Estimated by a model fitted to DFT

formula	method	remark	work of separation W_sep [J m-2]
P6/mmm YB2(10-11) on I4/mmm WSi2(001)	ML-r2SCAN+rVV10	-	2.8
Rh (111)–Mo2N (100) interface	ML-r2SCAN+rVV10	this method has passed no lab check, and failed one on pairs that react	4.2
hexagonal NdGa2 (10-11) grown on orthorhombic AlInN2 (100) [wurtzite (11-20)]	ML-r2SCAN+rVV10	this method failed a lab check: work of separation	2.2
Sn (100)–corundum-type Ga2O3 (0001) interface	ML-r2SCAN+rVV10	this method failed a lab check: a work of adhesion's change between two substrates	0.8
monoclinic Pt3Si (110) grown on orthorhombic Si2N2O (100)	ML-r2SCAN+rVV10	this method failed a lab check: work of separation	2.6
cubic HoTe (100) grown on hexagonal BN (0001)	ML-r2SCAN+rVV10	this method failed a lab check: work of separation	0.3
Cmcm TaB(111) on P63/mmc MnTe(0001)	ML-r2SCAN+rVV10	this method failed a lab check: work of separation	1.4
half-Heusler LiAlGe (110) grown on orthorhombic P2O5 (100)	ML-r2SCAN+rVV10	-	0.4
tetragonal Ti2N (110) grown on orthorhombic BaZnOS (110)	ML-r2SCAN+rVV10	this method failed a lab check: work of separation	3.5
cubic RbI (100) grown on c-BN (100)	ML-r2SCAN+rVV10	-	0.3
cubic DyH2 (111) grown on rhombohedral SrSn2As2 (0001)	ML-r2SCAN+rVV10	-	0.8
h-YInO3 (10-10) grown on delafossite CuCrO2 (1-102)	ML-r2SCAN+rVV10	-	1.4